Machine-learning estimates (not simulated directly)

Calculations on the (10-1) surface of Al2Se2ICl in Cm (from the bulk band edges) with ML-hybrid DFT (HSE06) yield an ionisation energy of 7.02 eV.

Calculations on the Cr1 Mg6 O8(100) surface in Fm-3m (from the bulk band edges) with ML-hybrid DFT (HSE06) yield an ionisation energy of 6.05 eV.

Calculations on the Ca2 O4 Pt1(110) surface in Pbam (from the bulk band edges) with ML-DFT (r2SCAN) yield an ionisation energy of 2.86 eV.

With ML-DFT (r2SCAN), we obtain for the (001) surface of Se2O5 in P21 (from the bulk band edges) an ionisation energy of 8.43 eV.

Calculations on the (101) surface of GaPO4 in C2221 (from the bulk band edges) with ML-DFT (r2SCAN) yield an ionisation energy of 9.12 eV.

With ML-hybrid DFT (HSE06), we obtain for the (10-2) surface of TiVO4(NO3) in P21/c (from the bulk band edges) an ionisation energy of 9.56 eV.

Calculations on the Ca2 O2 Pt1 S2(001) surface in C2/m (from the bulk band edges) with ML-DFT (r2SCAN) yield an ionisation energy of 4.63 eV.

Calculations on the Cd1 Mg4 S5(001) surface in I-4m2 (from the bulk band edges) with ML-DFT (r2SCAN) yield an ionisation energy of 6.16 eV.

With ML-hybrid DFT (HSE06), we obtain for the Ba1 Sr5 Te6(001) surface in C2/m (from the bulk band edges) an ionisation energy of 4.32 eV.

Calculations on the Ba1 Se3 Te1(011) surface in Pnma (from the bulk band edges) with ML-r2SCAN+rVV10 yield an ionisation energy of 4.94 eV.

Calculations on the O4 Sn1 Zr1(100) surface in I41/amd (from the bulk band edges) with ML-hybrid DFT (HSE06) yield an ionisation energy of 8.63 eV.

Calculations on the O4 Pb2 Pd1(010) surface in Cmmm (from the bulk band edges) with ML-DFT (r2SCAN) yield an ionisation energy of 4.41 eV.

Calculations on the Ce1 F6 Na1 Ni1(10-10) surface in P-31c (from the bulk band edges) with ML-r2SCAN+U yield an ionisation energy of 4.61 eV.

With ML-hybrid DFT (HSE06), we obtain for the (001) surface of Sr2TaN3 in Cmce (from the bulk band edges) an ionisation energy of 4.83 eV.

With ML-DFT (r2SCAN), we obtain for the yttrium monoaluminate(20-1) surface in C2/c (from the bulk band edges) an ionisation energy of 7.14 eV.

With ML-DFT (r2SCAN), we obtain for the Au1 Pt1 Sb1 Sc2 Si1(01-12) surface in R3m (from the bulk band edges) an ionisation energy of 3.92 eV.